Estimated by a model fitted to DFT

β-Ga2O3, Al on the Ga site paired with Mo on the Ga site by estimated HSE06 (remark: shallow levels aren't counted) → ε(+2/+1) above the valence band maximum 2.04 eV
4H-SiC, vacancy of C next to interstitial Na by estimated HSE06 (remark: shallow levels aren't counted) → transition level above valence band (0/-1) 2.14 eV
wurtzite AlN, As occupying one N site as a nearest neighbour of Ca on the Al sublattice by surrogate HSE06 (remark: shallow levels aren't counted) → +1/0 thermodynamic level (from VBM) 1.6 eV
ZrSiO4 [I41/amd], nearest-neighbor pair of a Sc_Si substitution and K replacing a Zr atom by ML-estimated HSE06 (remark: shallow levels aren't counted) → -2/-4 ionization level above the VBM 2.36 eV
polar orthorhombic HfO2, complex of Te substituting for O and a N atom at an interstitial site by estimated HSE06 (remark: shallow levels aren't counted) → +7/+5 charge-state transition energy above the VBM 0.63 eV
alpha-quartz SiO2 [P3221], phosphorus on the oxygen site next to interstitial oxygen by ML-estimated HSE06 (remark: shallow levels aren't counted) → +2/+1 ionization level above the VBM 1.05 eV
β-Si3N4 [P63/m], Si interstitial immediately neighbouring O at an interstitial site by ML-estimated HSE06 (remark: shallow levels aren't counted) → transition level for -1/-2 relative to the VBM 4.68 eV
diamond, single Be atom replacing C and Be on the C sublattice on neighbouring sites by ML-predicted HSE06 (remark: shallow levels aren't counted) → transition level above valence band (+1/0) 0.2 eV
wurtzite GaN, Na on Ga's site next to P on N's site by ML-estimated HSE06 (remark: shallow levels aren't counted) → thermodynamic charge transition level (+2/0) from the valence band 0.93 eV
HfSiO4 [I41/amd], complex of K substituting for Hf and Mo on the Si site by surrogate HSE06 (remark: shallow levels aren't counted) → ε(-2/-3) above the valence band maximum 4.73 eV
2H-WSe2 [P63/mmc], complex of P occupying one Se site and substitutional Si on the W site at nearest-neighbour separation by ML-HSE06 (remark: shallow levels aren't counted) → (-2/-3) level measured from the valence band maximum 1.37 eV
BN [F-43m], substitutional Sb on the B sublattice beside a F atom occupying a N site by ML-estimated HSE06 (remark: shallow levels aren't counted) → 0/-1 level relative to the VBM 4.82 eV
theta-Al2O3, P on O's site next to interstitial F by ML-estimated HSE06 (remark: shallow levels aren't counted) → +4/+3 thermodynamic level (from VBM) 0.75 eV
hexagonal La2O3, tantalum substituting for lanthanum paired with a vacant lanthanum site by ML-predicted HSE06 (remark: shallow levels aren't counted) → transition level above valence band (+2/+1) 0.77 eV
rhombohedral perovskite LaAlO3, P on the La site paired with a La interstitial by surrogate HSE06 (remark: shallow levels aren't counted) → -1/-2 thermodynamic level (from VBM) 4.82 eV
crystalline InGaZnO4, with Ga and Zn ordered in rows, In vacancy in the first coordination shell of a vacancy left by a missing In atom by ML-estimated HSE06 (remark: shallow levels aren't counted) → 0/-1 charge-state transition energy above the VBM 1.41 eV
silicon, nearest-neighbor pair of a vacancy on the Si site and Ge on the Si site by ML-HSE06 (remark: shallow levels aren't counted) → (+1/0) level measured from the valence band maximum 0.21 eV
wurtzite ZnO, first-neighbour pair formed by one Co atom in an interstitial position and a single Zr atom replacing Zn by ML-HSE06 (remark: shallow levels aren't counted) → transition level for +4/+3 relative to the VBM 0.61 eV
cubic In2O3, Te replacing an O atom next to Ti substituting for In by surrogate HSE06 (remark: shallow levels aren't counted) → (+5/+3) level measured from the valence band maximum 0.59 eV
sinoite (Si2N2O), substitutional W on the Si site next to F occupying one O site by surrogate HSE06 (remark: shallow levels aren't counted) → ε(-2/-3) referenced to the valence band edge 6.29 eV
tetragonal SrTiO3 [I4/mcm], C_O-Ti_i pair by surrogate HSE06 (remark: shallow levels aren't counted) → transition level above valence band (+1/0) 3.19 eV
zinc-blende GaAs, first-neighbour pair formed by an empty As lattice site and F at a site normally held by As by estimated HSE06 (remark: shallow levels aren't counted) → 0/-1 charge-state transition energy above the VBM 0.95 eV
zinc-blende ZnTe, substitutional K on the Zn site as a nearest neighbour of one F atom in an interstitial position by ML-HSE06 (remark: shallow levels aren't counted) → -1/-2 ionization level above the VBM 0.6 eV
fluorite CaF2, P_F substitution paired with an extra, interstitial chromium atom by ML-predicted HSE06 (remark: shallow levels aren't counted) → transition level above valence band (+2/+1) 3.9 eV